Calculated results with some random noise added

{"compound": "C", "space_group": "Fd-3m", "system": "nearest-neighbour pair of Sn substituting for C and a vacancy on the C sublattice", "method": "approximate HSE06", "complex binding energy, Sn_C(0) + v_C(0) → Sn_C–v_C(0) [eV]": 9.44}
{"compound": "α-Al2O3", "system": "Ga on the Al sublattice directly beside a single Ca atom replacing Al", "method": "approximate HSE06", "binding energy (positive if they attract) (between neutral defects) [eV]": -0.16}
{"compound": "3C-SiC", "system": "Al_Si-P_Si pair", "method": "approximate HSE06", "binding energy when E_F lies at mid-gap [eV]": 0.19}
{"compound": "InGaAs2", "space_group": "P-4m2", "system": "W(i) carrying total charge +2, ordered zinc-blende, unpaired electrons: 2", "method": "approximate r2SCAN", "remark": "The search reached its limit of time before it had tried every likely hop, so a lower path is likelier than usual; If the spin changes on the way, to 4 unpaired electrons, the barrier in HSE06 could be as low as 0.90 eV", "migration barrier (within the (0 0 1) plane) [eV]": 0.96}
{"compound": "fluorite CaF2", "system": "complex of lanthanum substituting for calcium and a vacancy on the calcium site", "method": "approximate HSE06", "binding energy for E_F pinned at mid-gap [eV]": 1.14}
{"compound": "h-BN", "space_group": "P63/mmc", "system": "nearest-neighbour pair of substitutional Si on the B site and N on the B sublattice", "method": "approximate HSE06", "+2/+1 thermodynamic level below the CBM [eV]": 4.27}
{"compound": "2H-MoS2", "system": "Se on S's site next to a vacancy of Mo", "method": "approximate HSE06", "binding energy for all-neutral constituents [eV]": 0.69}
{"compound": "beta-Ga2O3", "system": "nearest-neighbour configuration of S on the O sublattice and the In-on-Ga substitution", "method": "approximate HSE06", "fixed-charge binding energy (q = 0) [eV]": -0.12}
{"compound": "baddeleyite-type HfO2", "system": "S on O's site next to Y on Hf's site", "method": "approximate HSE06", "remark": "the host may rearrange around S_O–Y_Hf(+5); S_O–Y_Hf(+5) may not be converged; a level of S_O–Y_Hf may be missing", "location of ε(+5/+3) above the valence band edge [eV]": 1.7}
{"compound": "zinc-blende GaAs", "space_group": "F-43m", "system": "hydrogen interstitial", "method": "approximate HSE06", "transition level above valence band (+1/-1) [eV]": 0.62}
{"compound": "HfZrO4", "space_group": "Pc", "system": "gallium atom occupying a hafnium site next to tungsten at a hafnium site, an ordered alloy", "method": "approximate HSE06", "remark": "a level of Ga_Hf–W_Hf may be missing", "binding energy (positive if they attract) (Ga_Hf(0) + W_Hf(+2) → Ga_Hf–W_Hf(+2)) [eV]": 0.65}
{"compound": "wurtzite ZnO", "system": "Ga on Zn's site next to Sn on Zn's site", "method": "approximate HSE06", "binding energy (positive if they attract) (Ga_Zn(+1) + Sn_Zn(+2) → Ga_Zn–Sn_Zn(+3)) [eV]": -0.78}
{"compound": "monoclinic ZrO2", "system": "Mg_Zr-Sc_Zr complex", "method": "approximate HSE06", "remark": "the host may rearrange around Mg_Zr–Sc_Zr(0)", "0/-1 ionization level above the VBM [eV]": 1}
{"compound": "InGaZnO4", "space_group": "P2/m", "system": "nearest-neighbor pair of W in place of one In atom and Sn replacing an In atom, an ordered alloy", "method": "approximate HSE06", "binding energy for Sn_In(+1) + W_In(+1) → Sn_In–W_In(+2) [eV]": -0.29}
{"compound": "hexagonal La2O3", "system": "Zr on La's site next to a vacancy of O", "method": "approximate HSE06", "equilibrium binding energy at the conduction band's bottom [eV]": 0.45}
{"compound": "germanium", "system": "nearest-neighbour pair of the Sn_Ge substitutional defect and Bi on the Ge sublattice", "method": "approximate HSE06", "neutral-state association energy [eV]": -0.29}
{"compound": "AlN", "space_group": "P63mc", "system": "interstitial S atom, q = -2, wurtzite", "method": "approximate HSE06", "remark": "r2SCAN's barrier changed by +0.35 eV from the smaller supercell to the larger, so it may not be converged in the cell's size", "long-range migration barrier (within the (0 0 1) plane) [eV]": 1.2}
{"compound": "SiGe, ordered as zinc blende (the real alloy is random)", "system": "S_int, q = 0", "method": "approximate r2SCAN", "remark": "The program warned of excitonic_instability at the lowest form or on the highest hop, so an electronic state may not be the lowest; At the highest saddle the closed shell isn't the lowest electronic state", "rate-limiting migration barrier (in all three dimensions) [eV]": 1.59}
{"compound": "Y3Al5O12", "system": "Cl(O) diffusing via V(O), q = +3, garnet", "method": "approximate r2SCAN", "migration barrier (in all three dimensions) [eV]": 2.45}
{"compound": "α-quartz SiO2", "system": "Al_Si substitutional defect in the first coordination shell of substitutional B on the Si site", "method": "approximate HSE06", "binding energy (positive if they attract) (Al_Si(-1) + B_Si(-1) → Al_Si–B_Si(-2)) [eV]": -0.56}
{"compound": "TiC", "system": "Ti-site Mg with an adjacent Ti vacancy, rock-salt", "method": "approximate r2SCAN", "remark": "The search reached its limit of time before it had tried every likely hop, so a lower path is likelier than usual; In r2SCAN the search met a form with two or more host atoms on other elements' sites, 3.7 eV under the path's top; The C atoms round a vacancy of Ti can bond to each other in many ways, of which a search meets only some", "migration energy (in all three dimensions) [eV]": 6.15}
{"compound": "wurtzite GaN", "system": "Fe on Ga's site next to In on Ga's site", "method": "approximate HSE06", "+1/0 charge-state transition energy above the VBM [eV]": 0.44}
{"compound": "bulk 2H-WS2", "system": "Re on W's site", "method": "approximate HSE06", "remark": "the donor level of Re_W is probably too deep", "+1/0 ionization level above the VBM [eV]": 1.25}
{"compound": "YF3", "system": "P interstitial carrying total charge -1, orthorhombic", "method": "approximate HSE06", "migration energy (along [0 1 0]) [eV]": 1.23}